Values estimated by a neural network for known or invented materials (not first-principles results).

[ML-r2SCAN] AlNaO6Si2 [C2/c]: sub-gap reflectivity R = 0.0605
[ML-r²SCAN+U] Mg2Co3Sr3O16 (magnesium cobalt strontium oxide) [Cm]: valence-band separation Ev1 − Ev2 within the VBM spin channel = 0.084 eV
[ML-r²SCAN + SOC] K3LiTiO4 (potassium lithium titanium oxide) [P21/c]: CB spin splitting = 0.0 meV
[ML-r2SCAN] Pd7Pt3 intermetallic [C2/m]: unscreened Drude plasma frequency ħω_p = 6.15 eV
[ML-r²SCAN+rVV10] NaSc3Se4 [Pmc21]: energy of formation including the spin-orbit interaction = -1.83 eV atom⁻¹
[ML-r2SCAN] Bi3ScS6 (bismuth scandium sulfide) [R-3]: net spin moment = 0.000 Bohr magnetons per atom
[ML-r2SCAN] SrMg2Ni2PPd7 [Amm2]: ratio of absorption cross-section to particle volume for a small sphere suspended in water at wavelengths of 700 to 1350 nm = 5.18 μm²/μm³
[ML-r²SCAN+rVV10] α-B6O(01-12)/orthorhombic InPO4(011): shortest nearest-neighbour distance across the interface = 1.43 Å
[ML-r2SCAN] Sc2PdPr intermetallic [P4/mmm]: lowest free-carrier plasma energy = 2.83 eV
[ML-r²SCAN+rVV10 shifted to the HSE06 gap] TeI3Br [Pmn21]: optical absorption edge at 10 μm⁻¹ (direct transitions only) = 2.24 eV
[ML-HSE06] C5H16N2O11S2U [P-1]: predicted direct gap Eg^dir = 4.30 eV
[ML-r2SCAN] Hf5Mo4Ir [P4/mmm]: imaginary dielectric function ε2 (interband only) at 2 eV = 11.9
[ML-r2SCAN] GaMnNiPd3RuZn [Pmmm]: spectral reflectance R(λ) at 633 nm = 60.1 %
[ML-r2SCAN] TmBe13 [Fm-3c]: ratio of absorption cross-section to particle volume for a small sphere suspended in water at wavelengths of 400 to 700 nm = 14.8 μm²/μm³
[ML-r2SCAN] CsGaP2S7 [C2]: E_coh = 3.47 eV atom⁻¹
[ML-r²SCAN with HSE06's shift] amorphous GeSiNbOx (Ge:Si:Nb = 45:35:20) (remark: a learned potential made the glass; this method failed a lab check): refractive index at a wavelength of 633 nm = 1.654